ML estimates.

| Compound | Method | Remark | Static dielectric constant |
|---|---|---|---|
| 24.7Ga$_2$O$_3$-32.9MgO-30.1SnO$_2$-12.3In$_2$O$_3$ glass (mol%) | ML-r2SCAN | a learned potential made the glass | 13 |
| 46In$_2$O$_3$-36.5GeO$_2$-17.5ZrO$_2$ glass (mol%) | ML-r2SCAN | a learned potential made the glass | 15 |
| 75SnO$_2$-15.6Ga$_2$O$_3$-9.4In$_2$O$_3$ glass (mol%) | ML-r2SCAN | a learned potential made the glass | 14 |
| 80.6SiO$_2$-17.3BaO-2P$_2$O$_5$ glass (mol%) | ML-r2SCAN | a learned potential made the glass | 5.9 |
| 61.3Al$_2$O$_3$-25.8ZrO$_2$-12.9TiO$_2$ glass (mol%) | ML-r2SCAN | a learned potential made the glass | 12 |
| 64.9Al$_2$O$_3$-10.5Ga$_2$O$_3$-17.5SnO$_2$-7HfO$_2$ glass (mol%) | ML-r2SCAN | a learned potential made the glass | 10 |
| 67.8SnO$_2$-10.3Ga$_2$O$_3$-17.2MgO-4.6In$_2$O$_3$ glass (mol%) | ML-r2SCAN | a learned potential made the glass | 14 |
| Ba<sub>0.41</sub>Al<sub>0.33</sub>Si<sub>0.26</sub>O<sub>x</sub>N<sub>y</sub> glass (N/(N+O) = 0.24) | ML-r2SCAN | a learned potential made the glass | 12 |
| 43.5ZrO$_2$-39.1HfO$_2$-8.7Al$_2$O$_3$-8.7SiO$_2$ glass (mol%) | ML-r2SCAN | a learned potential made the glass | 18 |
| C$_{43}$B$_{33}$N$_{24}$ glass (3.587 g/cm3) | ML-r2SCAN | a learned potential made the glass | 10 |
| amorphous In62W14Sn12Mg12 oxide | ML-r2SCAN | a learned potential made the glass | 16 |
| 71.2Ga$_2$O$_3$-19.8SnO$_2$-9Bi$_2$O$_3$ glass (mol%) | ML-r2SCAN | a learned potential made the glass | 13 |